crystal & method & remark & result \\
\hline
Mg2Au on β-Ga2O3(001) & ML-r2SCAN & - & interface energy -2.61 J/m² \\
PtSe₃ (2L) & ML-r²SCAN+rVV10 & this method failed a lab check & work of separation 0.353 J/m² \\